Estimates from a network trained on simulations for possibly hypothetical materials (not first-principles results):

ML-DFT-r2SCAN run on Zn2In4Te8S in I-4, No. 82 finished: r2SCAN-BTE orientationally averaged lattice thermal conductivity at 300 K in the isotopically pure limit = 1.9 W m⁻¹ K⁻¹
ML-DFT-r2SCAN run on Lu7Y8ScO16(O2)8 in Cm, No. 8, evaluated at temperature T = 300 K finished: κ_lat without phonon-isotope scattering = 11 W m⁻¹ K⁻¹
ML-DFT-r2SCAN run on Tl2AgGa3Zn4S12 in P1, No. 1 finished: r2SCAN-BTE orientationally averaged lattice thermal conductivity at 300 K in the isotopically pure limit = 2.6 W m⁻¹ K⁻¹
ML-r2SCAN+rVV10 run on mercury cadmium magnesium telluride Hg2Cd2MgTe5 in I-4m2, No. 119 finished: r2SCAN-BTE orientationally averaged lattice thermal conductivity at 300 K in the isotopically pure limit = 0.7 W m⁻¹ K⁻¹
ML-DFT-r2SCAN run on Mg2SeTe in R-3m, at 300 K finished: κ_lat without phonon-isotope scattering = 3.1 W m⁻¹ K⁻¹
ML-DFT-r2SCAN run on platinum gallium oxide PtGa8O8 in P4_2/mmc, No. 131, evaluated at temperature T = 300 K finished: κ_lat without phonon-isotope scattering = 21 W m⁻¹ K⁻¹
ML-r2SCAN+rVV10 run on ordered CdSe0.5S0.5 in P-4m2, No. 115, evaluated at temperature T = 300 K finished: κ_lat without phonon-isotope scattering = 8 W m⁻¹ K⁻¹
ML-r2SCAN+rVV10 run on Ra2ZnP2 in Ibam finished: r2SCAN-BTE orientationally averaged lattice thermal conductivity at 300 K in the isotopically pure limit = 1.9 W m⁻¹ K⁻¹